Estimated by a model fitted to DFT

Within estimated r²SCAN+rVV10, rhombohedral Ba3Nb2O8(01-12) with an α-Al(111) overlayer (remark: this method failed a lab check: work of separation) is found to have an ideal work of separation of 0.66 J m⁻².

Within estimated r²SCAN+rVV10, hexagonal LaSeF(10-12) with a bcc Cr(111) overlayer (remark: this method failed a lab check: work of separation) is found to have an ideal work of separation of 1.43 J m⁻².

trigonal TiTe2(0001) with a β-Mo2N(100) overlayer was studied in estimated r²SCAN+rVV10, where its ideal work of separation equals 1.13 J m⁻².

trigonal Se(10-10) with a fluorite-type PtIn2(110) overlayer was studied in estimated r²SCAN+rVV10 (remark: this method failed a lab check: work of separation), where its ideal work of separation equals 0.96 J m⁻².

Within estimated r²SCAN+rVV10, cubic HfB12(110) with a marcasite-type CuSe2(010) overlayer is found to have an ideal work of separation of 2.37 J m⁻².

Within estimated r²SCAN+rVV10, ilmenite-type CaSnO3(01-12) with an orthorhombic CoAsS(120) overlayer is found to have an ideal work of separation of 0.79 J m⁻².

Within estimated r²SCAN+rVV10, monoclinic TaAs2(20-1) with a tetragonal NbTe4(100) overlayer is found to have an ideal work of separation of 0.65 J m⁻².

monoclinic HfTe3(001) with a rhombohedral MoB2(10-14) overlayer was studied in estimated r²SCAN+rVV10, where its ideal work of separation equals 1.29 J m⁻².

Within estimated r²SCAN+rVV10, R-3c IrF3(01-12) on P21/c TaON(100) is found to have an ideal work of separation of 2.17 J m⁻².

Within estimated r²SCAN+rVV10, β-Ba2TiO4(001) with a tetragonal PbTiO3(100) overlayer is found to have an ideal work of separation of 1.42 J m⁻².

Within estimated r²SCAN+rVV10, R-3c NdAlO3(0001) on R-3c LaAlO3(0001) is found to have an ideal work of separation of 3.16 J m⁻².

orthorhombic Cr3C2(001) with a L12 ScRh3(110) overlayer was studied in estimated r²SCAN+rVV10, where its ideal work of separation equals 4.99 J m⁻².

Within estimated r²SCAN+rVV10, anti-ThCr2Si2-type La2BiO2(101) with a hexagonal Ta2AlC(0001) overlayer is found to have an ideal work of separation of 2.31 J m⁻².

Within estimated r²SCAN+rVV10, Fm-3m La(111) on P63/mmc VP(10-10) is found to have an ideal work of separation of 2.76 J m⁻².

Within estimated r²SCAN+rVV10, antifluorite Na2O(111) with a tetragonal MoSi2(110) overlayer (remark: this method failed a lab check: work of separation) is found to have an ideal work of separation of 0.59 J m⁻².

Within estimated r²SCAN+rVV10, trigonal SrSb2O6(10-11) with a trigonal Pr2O2S(0001) overlayer is found to have an ideal work of separation of 1.53 J m⁻².

Within estimated r²SCAN+rVV10, bcc Cr(100) with an orthorhombic ScSi(001) overlayer is found to have an ideal work of separation of 2.48 J m⁻².

Ti(0001) on AlF3(11−20) (rhombohedral trifluoride structure) was studied in estimated r²SCAN+rVV10 (remark: this method failed a lab check: a work of adhesion's change between two substrates), where its ideal work of separation equals 1.38 J m⁻².

P3221 SiO2(10-10) on Pnnm FeP2(001) was studied in estimated r²SCAN+rVV10, where its ideal work of separation equals 2.77 J m⁻².

cubic ZnGa2O4(100) with an orthorhombic PdSe2(001) overlayer was studied in estimated r²SCAN+rVV10, where its ideal work of separation equals 0.58 J m⁻².

cubic RbBr(110) with a cubic InAs(110) overlayer was studied in estimated r²SCAN+rVV10, where its ideal work of separation equals 0.23 J m⁻².

hexagonal ScTe(10-11) with an α-Al(100) overlayer was studied in estimated r²SCAN+rVV10, where its ideal work of separation equals 1.76 J m⁻².

AlB2-type ThNi2(10-10) with a cubic LaZn(110) overlayer was studied in estimated r²SCAN+rVV10, where its ideal work of separation equals 3.24 J m⁻².

Within estimated r²SCAN+rVV10, Chevrel-phase Mo3Te4(01-12) with a cubic Nb3Sn(110) overlayer is found to have an ideal work of separation of 2.63 J m⁻².